Estimates, from a fitted model

Columns: ML-estimated enthalpy of formation ΔH_f [eV/atom]; ML-estimated linear thermal expansion coefficient [10⁻⁶/K]; ML-estimated hardness [GPa]
LaO$_9$S$_2$ (P2$_1$/m) -2.07 14.8 3.04
Al$_4$Eu$_2$Mn$_{13}$ -0.21 17.8 5.9
BiO$_{0.43}$Se$_{0.57}$I -0.62 21.4 1.00
Ga$_6$Ni$_7$ -0.42 15.0 3.47
Br$_{20}$SnTe$_3$Tl$_6$ -0.68 32.4 0.64
Cl$_6$PdTi -1.34 27.3 1.52
AgK$_3$Te$_2$ (P2$_1$/c) -0.97 29.2 0.496
cesium tungstate (Cs$_2$WO$_4$) -2.35 28.8 1.59
Fe$_3$Ni$_5$ -0.08 11.6 1.71
BiLiTe$_2$ (P2$_1$/c) -0.54 24.1 0.80
MoO$_6$Sn$_2$ -1.95 5.8 10.9
Bi10.55Eu3.45ReO24.5 -1.86 11.7 3.85
CaI$_3$Rb -1.82 35.0 0.467
AlMnPd$_2$ -0.67 13.6 2.98
Ir$_2$Y$_5$ -0.64 12.2 3.12
BaC$_2$FeS$_6$ -0.71 16.3 1.98
Sn$_3$Zn -0.03 17.5 1.29
sodium iron(III) sulfate (NaFe(SO$_4$)$_2$) -1.73 13.8 4.78
AlBSi (Cmcm) -0.04 8.4 10.8
K6NO7 -1.31 34.2 1.05
BaRu$_2$ 0.17 11.1 3.20
MoPd -0.07 8.2 4.02
Bi$_2$Sr -0.67 18.5 1.21
Bi$_2$MnO$_4$ -1.50 9.3 2.86
CsAgSe -0.83 28.0 0.60
Cl$_{18}$Er$_2$Na$_7$Rb$_2$Tb -2.36 31.9 0.74
Ba3Ge2O7 -2.74 12.0 4.24
BiF$_4$OTl -1.92 19.5 2.08
NbCo3 -0.15 10.1 7.7
O$_6$PdV$_2$ -1.95 10.6 6.9
ClF$_3$Mg -2.34 26.7 2.00
PtTm$_2$ (I4/mcm) -1.02 12.1 3.17